Estimated by a model fitted to DFT

[ML-predicted HSE06] zinc-blende SiGe [F-43m], C at an interstitial site and substitutional Mg on the Si site side by side, an ordered alloy (remark: shallow levels aren't counted): transition level above valence band (0/-1) = 0.33 eV
[ML-HSE06] ZrSiO4 [I41/amd], B at a Si site paired with an extra, interstitial N atom (remark: shallow levels aren't counted): position of the +1/0 level above the VBM = 2.74 eV